Learned estimates of DFT results

compound & space group & theory & result \\
\hline
IrCuSb & F$\bar{4}$3m & ML-r2SCAN+rVV10 & Fermi-level spin polarization magnitude 7.2 % \\
Cs$_4$Be$_2$Sn$_3$Bi$_4$Br$_{26}$ & Pc & ML-r²SCAN & bandgap (r2SCAN, SOC not included) 2.24 eV \\